ML estimates for known or invented materials (not simulated directly).

ML-r²SCAN+rVV10 run on two-layer PbCl2Te4 (remark: this method failed a lab check) finished: work of separation = 0.31 J/m^2
ML-r²SCAN+U run on Cs2Pu3(HTaO3)4(TaO4)2 (C2/m, no. 12) finished: shear modulus = 45 GPa
ML-r²SCAN+rVV10, quasi-harmonic to first order run on BaSbO2I (Cmcm, no. 63) finished: r²SCAN orientation-averaged coefficient of linear thermal expansion at room temperature = 15 ppm/°C
ML-r²SCAN+rVV10 run on P63/mmc Zr2N2S(0001) on F-43m InP(111)B (remark: this method failed a lab check) finished: work of separation = 1.0 J/m^2